These calculated values have been blurred a little, so none is exact.

The charge-state transition level (1+/0) referenced to the VBM that approximate PBE0 assigns to the S_N-C_N complex in AlN is 1.8 eV.
The approximate HSE data give the charge-state transition level (1-/3-) referenced to the VBM for the F_i-C_O complex in baddeleyite (ZrO2) (remark: C_O–F_i(-1) can rearrange into a lower defect; the host may rearrange around C_O–F_i(-1); C_O–F_i can rearrange into a lower defect) as about 3.92 eV.
At the approximate HSE level, the charge-state transition level (1-/2-) referenced to the VBM for Ti on Hf's site next to interstitial F in monoclinic HfO2 (P21/c) (remark: Ti_Hf–F_i can rearrange into a lower defect) is about 3.7 eV.
For Ba on Hf's site next to a vacancy of O in monoclinic HfO2 (P21/c), we find the approximate HSE acceptor ionization energy (0/1-) to be about 4.61 eV.
Within approximate r²SCAN, the acceptor ionization energy (0/1-) for the V_N-Ti_Si complex in beta-Si3N4 (P63/m, no. 176) comes to about 2.06 eV.
With approximate r²SCAN, the charge-state transition level (2+/0) referenced to the VBM for C on O's site next to Lu on Hf's site in monoclinic HfO2 (P21/c) is about 2.40 eV.
When the O_i-Zr_La complex in hexagonal La2O3 (P-3m1, no. 164) is treated with approximate HSE, the charge-state transition level (2+/1+) referenced to the VBM is 0.55 eV.
[approximate PBE0] The charge-state transition level (2+/1+) referenced to the VBM for a V_O center in tetragonal rutile SnO2 is about 3.09 eV.
Going by approximate r²SCAN, the charge-state transition level (8+/6+) referenced to the VBM for the H_i-N_O complex in anatase TiO2 (I41/amd, no. 141) (remark: the host may rearrange around N_O–H_i(+8); N_O–H_i(+8) may not be converged; N_O–H_i(+6) may not be converged) should be about 0.52 eV.
